Machine-learning estimates for known or invented materials (not first-principles results):

the In(001)/LiCl(100) interface was studied in ML-r²SCAN+rVV10 (remark: this method failed a lab check), where its work of separation equals 0.25 J/m². Within ML-r2SCAN, a crystalline WTi electrode on ZrO2 (remark: a learned potential made the glass) is found to have a unrelaxed work of separation of 4.15 J/m². Y3CoAl (No. 12) was studied in ML-r2SCAN, where its energy of formation equals -0.19 eV per atom. Within ML-r2SCAN, the (011) facet of SrZn2Al (No. 63) is found to have a surface energy of 0.82 J/m².